Estimates from a network trained on simulations (not simulated directly)

According to ML-HSE06, Ag4Ga2AlBTe4O4 (space group P21, No. 4) has an estimated band gap of 1.48 eV.
According to ML-HSE06, C11H16N3O8P (space group P-1, No. 2) has an estimated band gap of 3.94 eV.
At the ML-HSE06 level, Y7Ir16O48B (space group P31m, No. 157) shows an estimated band gap of 0.29 eV.
According to ML-HSE06, ScNaO2 (space group C2/c, No. 15) has an estimated band gap of 5.86 eV.